Estimated by a model fitted to DFT

At the surrogate HSE06 level, Zr on the Sc sublattice paired with substitutional Ga on the Sc site at nearest-neighbour distance in bixbyite Sc2O3 shows a binding energy for all-neutral constituents of 0.23 eV.
At the ML-estimated HSE06 level, the Si_In substitutional defect immediately neighbouring one Cu atom in place of a host In atom in bixbyite In2O3 shows a pair binding energy (Cu_In(0) + Si_In(+1) → Cu_In–Si_In(+1)) of 0.66 eV.
At the ML-predicted HSE06 level, a nearest-neighbor pair of a K_i interstitial and Ta at a Hf site in Hf0.5Zr0.5O2 in hafnia's polar orthorhombic form, with Hf and Zr in alternate (001) planes shows a fixed-charge binding energy (q = 0) of 0.51 eV.
According to ML-HSE06, a nearest-neighbor pair of Be substituting for In and substitutional B on the In sublattice in In0.5Ga0.5As, with In and Ga in alternate (001) planes (the real alloy is mostly random) has a binding energy, neutral complex from neutral partners of -0.2 eV.
According to ML-estimated HSE06, the Al vacancy directly beside substitutional Se on the O site in alpha-Al2O3 in R-3c has a binding energy associated with Se_O(+1) + v_Al(-1) → Se_O–v_Al(0) of 4.88 eV.
At the surrogate HSE06 level, a K interstitial next to interstitial Mn in B4 ZnO shows a binding energy (positive if they attract) (K_i(+1) + Mn_i(0) + e⁻ → K_i–Mn_i(0)) of 0.22 eV.
At the estimated HSE06 level, the 1NN complex of a single Y atom replacing La with one C atom in place of a host La atom in hexagonal La2O3 in P-3m1 shows a neutral binding energy of 0.36 eV.
According to ML-estimated HSE06, a complex of one Mg atom in place of a host Ti atom and substitutional Sc on the Ti site at nearest-neighbour separation in rutile TiO2 in P42/mnm has a binding energy, neutral complex from neutral partners of 0.43 eV.